Learned estimates of DFT results for real and hypothetical materials

crystal & symmetry & method & onset of direct absorption at 10 per μm [eV] \\
\hline
cubic LiMgIrH$_6$ & P-43m & ML-r²SCAN shifted to the HSE06 gap & 5.98 \\
triclinic K$_{10}$Pr$_3$Nd$_2$Sb$_5$S$_{12}$O$_8$ & P-1 & ML-r²SCAN+rVV10 shifted to the HSE06 gap & 3.42 \\
monoclinic Ca$_2$VWO$_6$ & C2/m & ML-r²SCAN+U shifted to the HSE06 gap & 1.30 \\
KScCrCl6 & P-31c & ML-r²SCAN+rVV10 shifted to the HSE06 gap & 4.22 \\